Machine-learning estimates, not calculations

We ran ML-r2SCAN+rVV10 on the hafnium(10-11)/InSbS3(001) interface (remark: this method failed a lab check: work of separation) and found that its interface separation energy is 3.4 J/m2.
We ran ML-r2SCAN+rVV10 on C2/c V2Se9(110) on I-42d MgGeAs2(100) and found that its interface separation energy is 0.79 J/m2.